## Ti-Ni-Sn compound Ti3Ni12Sn [P4/mmm]
ML-r²SCAN results
shear modulus of elasticity: 102 GPa

## BaSb2O6 [P-31m], N substituting for O, Δμ at the growth limit of lowest defect ΔH_f
ML-r2SCAN with HSE06 band edges results
remark: further charges may be stable
defect formation energy E^f for a mid-gap Fermi level: 3.48 eV